compound & space group & method & E$_{coh}$ [eV/atom] \\
\hline
HgMg3Se4 & I-42m & ML-r²SCAN+rVV10 & 3.3 \\
Sr2In3O2N2H & I4/mmm & ML-r²SCAN+rVV10 & 4.1 \\
ordered Sr$_{0.2}$Ca$_{0.8}$Zn & P4/mmm & ML-r²SCAN & 2.0 \\
Ca$_{7}$ZnIr$_{16}$O$_{48}$ & P31m & ML-r²SCAN & 5.0 \\
CsBH4 & P63mc & ML-r²SCAN & 3.1 \\
K3Se2Te & P-62m & ML-r²SCAN & 2.7 \\
Cs$_{2}$HfBr$_{4}$Cl$_{2}$ & I4/mmm & ML-r²SCAN+rVV10 & 3.9 \\
Sr$_{6}$AgTe$_{2}$ & C2/m & ML-r²SCAN+rVV10 & 3.1 \\